# Estimates from a network trained on simulations for possibly hypothetical materials (not calculations)

## Hf6Ti3Rh4O24 [C2221]
ML-evGW0 results
predicted energy gap: 2.89 eV